Estimates, from a fitted model

For each compound: ML-estimated melting point [K]; ML-estimated mean atomic volume [Å³]
TeBr₄ 451 35.4
KCoF₄ 978 14.21
La₆SeO₁₂ 2177 15.74
NiO₄ 565 11.57
TbP₂ 1756 20.0
Na₂P 1021 22.9
Nb₀.₉₂Ti₀.₀₈Mn₁₆ 1564 12.58
LuNi₀.₉₇Co₀.₀₃C₂ 1878 11.40